Values estimated by a neural network for materials that may not exist.

Ag2 Cd1 Ge1 Se4 (I-4), P<sub>Ge</sub> defect by ML-r²SCAN with HSE06 band edges (remark: further charges may be stable) => (-1/0) thermodynamic transition level above the valence band edge 1.3 eV
SrGaTaO5 (C2/c), W on Ta's site by ML-DFT-HSE06 (remark: further charges may be stable) => (-1/0) thermodynamic transition level above the valence band edge 4.4 eV